Machine-learning estimates, not calculations

rock-salt MgO, yttrium replacing a magnesium atom paired with a hydrogen interstitial
functional: surrogate HSE06
remark: shallow levels aren't counted
transition level below conduction band (+2/0): 2.43 eV

diamond-cubic Ge, Cl-on-Ge substitution next to the B-on-Ge substitution
functional: ML-estimated HSE06
remark: shallow levels aren't counted
+1/0 transition level relative to the CBM (downward): 0.26 eV

Si2N2O [Cmc21], substitutional Sc on the Si site immediately neighbouring a single O atom replacing N
functional: ML-HSE06
remark: shallow levels aren't counted
CBM-referenced depth of ε(0/-2): 1.16 eV

monoclinic HfO2, Ba_Hf-Mn_i pair
functional: ML-predicted HSE06
remark: shallow levels aren't counted
+1/0 level below the conduction band minimum: 3.14 eV

cubic BN, first-neighbour pair formed by one Cr atom in an interstitial position and Se occupying one N site
functional: ML-predicted HSE06
remark: shallow levels aren't counted
+1/0 level below the conduction band minimum: 1.55 eV

monoclinic ZrO2, nearest-neighbour pair of the K_i defect and Ga on the O sublattice
functional: surrogate HSE06
remark: shallow levels aren't counted
energy of the +4/+2 transition below the conduction band bottom: 2.64 eV

B4 ZnO, Sn_Zn substitutional defect as a nearest neighbour of one Te atom in place of a host O atom
functional: surrogate HSE06
remark: shallow levels aren't counted
+2/+1 level below the conduction band minimum: 0.15 eV

wurtzite AlN, As_N-Sr_Al pair
functional: ML-estimated HSE06
remark: shallow levels aren't counted
+4/+3 thermodynamic level below the CBM: 5.14 eV

θ-Al2O3, P-on-Al substitution and one Zn atom in place of a host Al atom side by side
functional: estimated HSE06
remark: shallow levels aren't counted
transition level below conduction band (+2/+1): 6.51 eV

rutile SnO2, one As atom in place of a host O atom next to Ta at a site normally held by Sn
functional: ML-estimated HSE06
remark: shallow levels aren't counted
charge transition level (+6/+4) below the conduction band minimum: 2.02 eV

cubic InP [F-43m], nearest-neighbour configuration of a single La atom replacing In and a single In vacancy
functional: surrogate HSE06
remark: shallow levels aren't counted
-1/-2 transition level relative to the CBM (downward): 0.58 eV

Hf0.5Zr0.5O2 in hafnia's polar orthorhombic form, with Hf and Zr in alternate (001) planes, V_Zr vacancy beside Be substituting for Zr
functional: surrogate HSE06
remark: shallow levels aren't counted
E_C − ε(-1/-2): 3.95 eV

diamond cubic Si [Fd-3m], Ag_Si-Pd_Si complex
functional: ML-estimated HSE06
remark: shallow levels aren't counted
charge transition level (0/-1) below the conduction band minimum: 0.52 eV

4H-SiC, nearest-neighbour configuration of B on the C sublattice and Lu on the Si sublattice
functional: ML-HSE06
remark: shallow levels aren't counted
-1/-2 thermodynamic level below the CBM: 0.69 eV

beta-Ga2O3, C_O-Ge_Ga complex
functional: ML-predicted HSE06
remark: shallow levels aren't counted
energy of the +5/+1 transition below the conduction band bottom: 2.23 eV

crystalline InGaZnO4, with Ga and Zn ordered in rows, Nb substituting for Zn paired with the Ga vacancy
functional: estimated HSE06
remark: shallow levels aren't counted
transition level below conduction band (+1/0): 2.08 eV